Calculated results with some random noise added

Within approximate DFT-HSE06, a vacancy–beryllium defect pair (VN–BeB) in h-BN is found to have an ε(0/−) − Ev of 4.67 eV.